A fitted model's guesses for known or invented materials (not calculations):

Calculations on interstitial H in Cd3Se2S [Cc] with an ML model of the study of a defect (r2SCAN+rVV10, against HSE06's band edges) (remark: further charges may be stable) yield a defect's formation energy in mid-gap, under the growth that favours it of 1.28 eV.
Calculations on C at a substitutional site in gamma-B (optimal growth conditions for forming the defect) with ML-r2SCAN with HSE06 band edges (remark: further charges may be stable) yield a formation energy with Fermi level in mid gap of 1.59 eV.
Calculations on In substituting for Cd in Cd2GeSiAs4 [No. 82] (optimal growth conditions for forming the defect) with ML-r2SCAN+rVV10 with HSE06 band edges (remark: further charges may be stable) yield a formation energy with Fermi level in mid gap of 0.19 eV.
Calculations on the H interstitial in CdZn4Te4Se [No. 44] (optimal growth conditions for forming the defect) with ML-r2SCAN+rVV10 with HSE06 band edges (remark: further charges may be stable) yield a formation energy with Fermi level in mid gap of 2.09 eV.
Calculations on Br on Te's site in Te [R-3] (in the growth that favours it most) with ML-r2SCAN+rVV10 with HSE06 band edges (remark: further charges may be stable) yield a formation energy with Fermi level in mid gap of 0.99 eV.
With ML-r2SCAN with HSE06 band edges, we obtain for Br substituting for S in NaCaPS4 [No. 11] (optimal growth conditions for forming the defect) (remark: further charges may be stable) a formation energy with Fermi level in mid gap of 1.57 eV.
Calculations on interstitial H in Bi2MgSe4 [R-3m] (in the growth that favours it most) with ML-r2SCAN+rVV10 with HSE06 band edges (remark: further charges may be stable) yield a formation energy with Fermi level in mid gap of 1.42 eV.
Calculations on Sb vacancy in Bi3SbS6 [Cmc21] (in the growth that favours it most) with ML-r2SCAN+rVV10 with HSE06 band edges (remark: further charges may be stable) yield a formation energy with Fermi level in mid gap of 0.85 eV.